compound	symmetry	theory	conduction spin splitting [meV]
AcLa₂Cs₃Te₆	#12	ML-r2SCAN with spin–orbit coupling	0.0
TlHO3	P-1	ML-r2SCAN with spin–orbit coupling	0.0
MgKSbS₃	#15	ML-r2SCAN with spin–orbit coupling	0.0
Hg₂MgO₆Se	#2	ML-r2SCAN with spin–orbit coupling	0.0